Learned estimates of DFT results for materials that may not exist:

When In8GaAl7O24 (Cm, #8) is calculated with ML-r2SCAN, the modulus of rigidity (G) is 83 GPa.

When Rb2Zn3SnP4 (Cm, #8) is calculated with ML-r2SCAN+rVV10, the isotopically pure average lattice thermal conductivity at 300 K (r2SCAN, BTE) is 2.34 W/mK.

We ran ML-revTPSS on FeHfN2 (Fd-3m) and found that its formation energy from the elements is -0.98 eV per atom.

We ran ML-r2SCAN on a LaIn(AcO3)2(0001) slab (R-3, #148) (from the bulk band edges) and found that its ionization potential (IP) is 4.17 eV.

We ran ML-HSE06 on Be2GeO4 (I-42m, #121) and found that its formation energy from the elements is -2.29 eV per atom.

When BaLa/a-ZrO2 is calculated with ML-r2SCAN (remark: a learned potential made the glass; this method failed a lab check), the effective metal work function is 3.55 eV.

When Nb10Al15Ga5Rh18 (Cmmm, #65) is calculated with ML-r2SCAN, the estimated band gap is 0.00 eV.

When Sn8SbAs7 (P-4b2, #117) is calculated with ML-r2SCAN+rVV10, the orientation-averaged linear expansion coefficient α(300 K) is 6.5 10⁻⁶/K.

When a film of Fe(110) on HfGeO4(001) is calculated with ML-r2SCAN+rVV10 with HSE06 band edges, the n-SBH is 2.04 eV.

We ran ML-r2SCAN+rVV10 on CsBiCl14 (P1) and found that its me* is 9.5 m0.

We ran ML-r2SCAN+rVV10 on Ag5Hf2F13 (C2/m, #12) and found that its effective mass of a hole (m*h) is 13.4 m0.

When H29C28IN4O7 (C2) is calculated with ML-r2SCAN+rVV10, the me* is 12.8 m0.

When Cs3Ag3Ge3TeS8 (P-1, #2) is calculated with ML-r2SCAN+rVV10, the me* is 0.63 m0.

We ran ML-r2SCAN+rVV10 with HSE06 band edges on the point defect N_S in NiSbS3 (C2/m, #12) (remark: further charges may be stable) and found that its (0/-1) thermodynamic transition level above the valence band edge is 0.18 eV.

When SrGa3Al4 (P4/mmm) is calculated with ML-r2SCAN, the bulk elastic modulus is 65 GPa.

We ran ML-r2SCAN on a TlBa2(OH)7(100) slab (C2/c, #15) and found that its ionization potential (IP) is 5.25 eV.